Machine-learning estimates, not calculations

## F-43m AlP(111)A on I41/amd BaCu2O2(001)
ML-estimated r2SCAN+rVV10 results
work of separation per unit area: 1.7 J m-2

## P213 PtAl(110) on a P4/nmm LaSF(001) substrate
ML-estimated r2SCAN+rVV10 results
remark: this method failed a lab check: work of separation
work of separation per unit area: 1.3 J m-2

## F-43m CdS(100) on a R-3m KErS2(10-14) substrate
ML-estimated r2SCAN+rVV10 results
work of separation per unit area: 0.8 J m-2

## I4/mcm CoSn2(101) on a R-3m Bi(01-12) substrate
ML-estimated r2SCAN+rVV10 results
work of separation per unit area: 0.9 J m-2

## Fm-3m ZrB12(111) on Pnnm InS(010)
ML-estimated r2SCAN+rVV10 results
remark: this method failed a lab check: work of separation
work of separation per unit area: 1.9 J m-2

## Fm-3m ThN(111) on a Cmce CoGe2(110) substrate
ML-estimated r2SCAN+rVV10 results
work of separation per unit area: 3.7 J m-2

## P-6m2 MoC(11-20) on a P3121 GeO2(10-11) substrate
ML-estimated r2SCAN+rVV10 results
remark: this method failed a lab check: work of separation
work of separation per unit area: 2.3 J m-2

## Be(0001) deposited on Ta-terminated TaN(10−11) (tungsten carbide structure)
ML-estimated r2SCAN+rVV10 results
remark: this method has passed no lab check, and failed one on pairs that react
interface separation energy: 4 J m-2

## P63/mmc Ru(10-11) on Fm-3m NbN(100)
ML-estimated r2SCAN+rVV10 results
work of separation per unit area: 3.7 J m-2

## P4/mmm CuAu(001) on a Fm-3m Al(100) substrate
ML-estimated r2SCAN+rVV10 results
work of separation per unit area: 3.8 J m-2

## P6/mmm LaGa2(10-12) on P213 CoSi(100)
ML-estimated r2SCAN+rVV10 results
work of separation per unit area: 2.7 J m-2

## R-3m LaCuO2(01-12) on a Pm-3m PbTiO3(100) substrate
ML-estimated r2SCAN+rVV10 results
work of separation per unit area: 1.6 J m-2

## Ce(001) deposited on MoO2(100) (tugarinovite structure)
ML-estimated r2SCAN+rVV10 results
remark: this method has passed no lab check, and failed one on pairs that react
interface separation energy: 3 J m-2

## Pbcn V2C(010) on a P4/mmm NbRu(110) substrate
ML-estimated r2SCAN+rVV10 results
work of separation per unit area: 5 J m-2

## Fm-3m Co(111) on an I41/amd Sn(110) substrate
ML-estimated r2SCAN+rVV10 results
work of separation per unit area: 2.5 J m-2

## Pnma TiSi(001) on Fm-3m Co(111)
ML-estimated r2SCAN+rVV10 results
work of separation per unit area: 3.7 J m-2

## Pm-3m ZrRu(100) on Pnma SnSe(100)
ML-estimated r2SCAN+rVV10 results
remark: this method failed a lab check: work of separation
work of separation per unit area: 2.6 J m-2

## Fm-3m ScSb(100) on P-3m1 Nd2O2Se(0001)
ML-estimated r2SCAN+rVV10 results
remark: this method failed a lab check: work of separation
work of separation per unit area: 0.8 J m-2

## P6/mmm ZrB2(10-11) on a Fm-3m Rh(111) substrate
ML-estimated r2SCAN+rVV10 results
work of separation per unit area: 5 J m-2

## Pm-3m Mg3NF3(100) on a Fm-3m SnF3(100) substrate
ML-estimated r2SCAN+rVV10 results
work of separation per unit area: 0.8 J m-2

## I4/mcm Fe2B(001) on a Pnma HfSi(001) substrate
ML-estimated r2SCAN+rVV10 results
work of separation per unit area: 3.8 J m-2

## Pm-3m HoMg(110) on a P6/mmm LaZn5(0001) substrate
ML-estimated r2SCAN+rVV10 results
work of separation per unit area: 2.6 J m-2

## Cmcm ScGe2(021) on a F-43m ZnTe(110) substrate
ML-estimated r2SCAN+rVV10 results
remark: this method failed a lab check: work of separation
work of separation per unit area: 0.8 J m-2

## P6/mmm YSi2(11-20) on an Immm K2PtS2(011) substrate
ML-estimated r2SCAN+rVV10 results
remark: this method failed a lab check: work of separation
work of separation per unit area: 0.4 J m-2

## Pmmn Ag3Sn(100) on Cmce Ga(111)
ML-estimated r2SCAN+rVV10 results
work of separation per unit area: 1.5 J m-2

## Im-3m W(100) on a Cmc21 K2Se3(110) substrate
ML-estimated r2SCAN+rVV10 results
remark: this method failed a lab check: work of separation
work of separation per unit area: 2.5 J m-2

## I-42d SiO2(101) on Fmmm Rb2P3(001)
ML-estimated r2SCAN+rVV10 results
work of separation per unit area: 1 J m-2

## Pnma Ni2Si(100) on Immm CsO(011)
ML-estimated r2SCAN+rVV10 results
remark: this method failed a lab check: work of separation
work of separation per unit area: 0.6 J m-2

## P212121 BaSiO3(001) on a Pnma BaCO3(100) substrate
ML-estimated r2SCAN+rVV10 results
work of separation per unit area: 0.7 J m-2

## P6222 NbGe2(10-11) on an I4/mmm MoSi2(101) substrate
ML-estimated r2SCAN+rVV10 results
work of separation per unit area: 3 J m-2

## R-3m PtCoO2(01-12) on a Fd-3m Si(111) substrate
ML-estimated r2SCAN+rVV10 results
remark: this method failed a lab check: work of separation
work of separation per unit area: 2.6 J m-2

## Im-3m Nb(110) on an Imm2 SrSi6N8(100) substrate
ML-estimated r2SCAN+rVV10 results
remark: this method failed a lab check: work of separation
work of separation per unit area: 3.3 J m-2